ML estimates for possibly hypothetical materials

Mo2TeI2 (Cmcm) by ML-r2SCAN+rVV10 → electron DOS effective mass 2.56 mₑ
AlSr3As3P (P2_1, no. 4) by ML-r2SCAN+rVV10 → electron DOS effective mass 1.39 mₑ
Zr3CdCeN6 (Cmc2_1, no. 36) by ML-r2SCAN → electron DOS effective mass 7.9 mₑ
HfTe6Br6 (Pbcm, no. 57) by ML-r2SCAN+rVV10 → electron DOS effective mass 2.22 mₑ
NaCsBr3 (C2/c, no. 15) by ML-r2SCAN+U+rVV10 → electron DOS effective mass 6.1 mₑ
AmRb2Te3O12 (R-3m, no. 166) by ML-r2SCAN → electron DOS effective mass 3.6 mₑ
Ga16Ca3BaTe21S7 (P2_1/c, no. 14) by ML-r2SCAN+rVV10 → electron DOS effective mass 0.90 mₑ
C24H30Br2N2O6 (P-1, no. 2) by ML-r2SCAN+rVV10 → electron DOS effective mass 6.9 mₑ
Ti3FeLa5O15 (P2_1, no. 4) by ML-r2SCAN+U → electron DOS effective mass 9.6 mₑ
GaCd2LiSe4 (I-4, no. 82) by ML-r2SCAN+rVV10 → electron DOS effective mass 0.161 mₑ
Ca4PSe2Cl (P2/m, no. 10) by ML-r2SCAN+rVV10 → electron DOS effective mass 0.80 mₑ
AlSiS3 (P-1, no. 2) by ML-r2SCAN → electron DOS effective mass 1.26 mₑ
Ca2OBr2 (C2/m, no. 12) by ML-r2SCAN+rVV10 → electron DOS effective mass 0.58 mₑ
Co3Li2O6 (P-4n2, no. 118) by ML-r2SCAN+U → electron DOS effective mass 5.8 mₑ
Sr2PtUO6 (C2/m) by ML-r2SCAN → electron DOS effective mass 17.9 mₑ
NbLiO2F2 (P1, no. 1) by ML-r2SCAN → electron DOS effective mass 5.4 mₑ